Predictions of a model fitted to DFT for known or invented materials (not simulated directly):

an ML model of a learned potential gives non-crystalline Te-Sb-Se-Si (23 at.% Sb, 18 at.% Se and 10 at.% Si, balance Te) a density of 5.11 g/cm³.
ML-GGA-PBEsol predicts that the BaScTi (001) surface [No. 129] has a work function of 2.50 eV.